Si₂₀H₃₀N₈O₈ [P1̄] by ML-r2SCAN+rVV10 shifted to the HSE06 gap -> birefringence at long wavelengths 0.073
C₄H₁₂Cl₄Se₂Zr [Cc] by ML-r2SCAN+rVV10 shifted to the HSE06 gap -> birefringence at long wavelengths 0.062
Tl₂PuCl₆ [P4₂nm] by ML-r2SCAN+rVV10 shifted to the HSE06 gap -> birefringence at long wavelengths 0.031
RaGeOS₂ [R3] by ML-r2SCAN shifted to the HSE06 gap -> birefringence at long wavelengths 0.142
MgZr₂O₅ [C2] by ML-r2SCAN shifted to the HSE06 gap -> birefringence at long wavelengths 0.039
CsHgF₃ [P3₁21] by ML-r2SCAN+rVV10 shifted to the HSE06 gap -> birefringence at long wavelengths 0.0056
Ba₂Al₂HgZnF₁₄ [C2/c] by ML-r2SCAN shifted to the HSE06 gap -> birefringence at long wavelengths 0.0150
C₂₀H₂₀V₂O₈Zn [P1̄] by ML-r2SCAN+rVV10 shifted to the HSE06 gap -> birefringence at long wavelengths 0.209